Machine-learning estimates, not calculations

compound & symmetry & system & method & result \\
\hline
α-quartz SiO2 & - & Na_i defect directly beside Sc on the Si sublattice & ML-HSE06 & binding energy for E_F pinned at the conduction band's bottom 0.07 eV \\
zinc-blende InP & - & K replacing an In atom next to an O interstitial & ML-predicted HSE06 & defect-pair binding energy for K_In(0) + O_i(0) → K_In–O_i(0) 0.63 eV \\
bixbyite In2O3 & - & Ti occupying one In site and substitutional P on the O site side by side & estimated HSE06 & binding energy of the neutral pair 1.24 eV \\
zinc-blende GaAs & - & single Mg atom replacing Ga paired with the Ga_i defect at nearest-neighbour distance & surrogate HSE06 & pair binding energy for a Fermi level at the conduction band's bottom 0.59 eV \\
diamond & - & Sn on C's site next to interstitial F & estimated HSE06 & complex binding energy with E_F at the conduction band's bottom 0.04 eV \\
orthorhombic Si2N2O & - & Be on the Si sublattice next to interstitial Cl & ML-HSE06 & binding energy (positive if they attract) (Be_Si(-2) + Cl_i(-1) → Be_Si–Cl_i(-3)) -0.67 eV \\
zircon (ZrSiO4) & - & vacancy left by a missing Si atom and Be substituting for Si on neighbouring sites & ML-HSE06 & reaction energy gain for Be_Si(-2) + v_Si(0) → Be_Si–v_Si(-2) 0.41 eV \\
rutile SnO2 & - & Si on the Sn site next to Ta substituting for Sn & surrogate HSE06 & complex binding energy, Si_Sn(0) + Ta_Sn(+1) → Si_Sn–Ta_Sn(+1) 0.21 eV \\
β-Ga2O3 & - & K at a site normally held by Ga and substitutional Li on the Ga site on neighbouring sites & ML-HSE06 & energy released by the reaction K_Ga(-2) + Li_Ga(-1) → K_Ga–Li_Ga(-3) 0.23 eV \\
diamond cubic Si & - & single Fe interstitial adjacent to Ag occupying one Si site & ML-HSE06 & defect-pair binding energy for Ag_Si(0) + Fe_i(+1) → Ag_Si–Fe_i(+1) 0.87 eV \\
zircon-type HfSiO4 & - & one Zr atom in place of a host Si atom and P at a site normally held by Si on neighbouring sites & ML-HSE06 & neutral-state association energy 0.48 eV \\
wurtzite GaN & P63mc & C on Ga's site next to Y on Ga's site & surrogate HSE06 & binding energy of the neutral pair 0.75 eV \\
bulk 2H-WSe2 & - & Ti substituting for W and a single Zn atom replacing W side by side & ML-HSE06 & complex binding energy with E_F at mid-gap -0.04 eV \\
zinc-blende GaP & - & Hf_Ga substitution paired with an O atom occupying a P site & ML-estimated HSE06 & neutral-state association energy 2.04 eV \\
c-BN & - & P_N substitutional defect and Li at a site normally held by B on neighbouring sites & ML-HSE06 & association energy for Li_B(-2) + P_N(0) → Li_B–P_N(-2) -0.56 eV \\
tetragonal SrTiO3 & I4/mcm & first-neighbour pair formed by a single Ge atom replacing Sr and one Ca atom in place of a host Sr atom & ML-predicted HSE06 & binding energy (positive if they attract) (Ca_Sr(0) + Ge_Sr(+2) → Ca_Sr–Ge_Sr(+2)) 0.01 eV \\
Cu2O & Pn-3m & Ag on Cu's site next to interstitial H & ML-HSE06 & binding energy (positive if they attract) (Ag_Cu(0) + H_i(0) → Ag_Cu–H_i(0)) 0.22 eV \\
sphalerite-type CdTe & - & I in place of one Te atom next to N replacing a Te atom & estimated HSE06 & defect-pair binding energy for I_Te(+1) + N_Te(-1) → I_Te–N_Te(0) 0.38 eV \\
bixbyite Y2O3 & - & Ge occupying one Y site and one As atom in place of a host O atom side by side & estimated HSE06 & energy lowering upon pairing, As_O(-1) + Ge_Y(-1) → As_O–Ge_Y(-2) 1.06 eV \\
HfZrO4 & Pc & Mg on Hf's site next to a vacancy of Zr, an ordered alloy & surrogate HSE06 & fixed-charge binding energy (q = -4) -0.02 eV \\
bixbyite Sc2O3 & - & P substituting for O as a nearest neighbour of one F atom in an interstitial position & ML-predicted HSE06 & binding energy (positive if they attract) (P_O(+7) + F_i(-1) → P_O–F_i(+6)) 3.06 eV \\
4H-SiC & - & extra F atom between lattice sites with the Cu interstitial as its nearest neighbour & ML-predicted HSE06 & binding energy (positive if they attract) (Fermi level at the valence band's top) 0.08 eV \\
rutile GeO2 & - & complex of Sb at a Ge site and substitutional Sc on the Ge sublattice & surrogate HSE06 & binding energy (positive if they attract) (Sb_Ge(+1) + Sc_Ge(0) → Sb_Ge–Sc_Ge(+1)) 0.21 eV \\
diamond-cubic Ge & Fd-3m & substitutional Si on the Ge site paired with an extra Be atom between lattice sites at nearest-neighbour distance & surrogate HSE06 & neutral binding energy 0.26 eV \\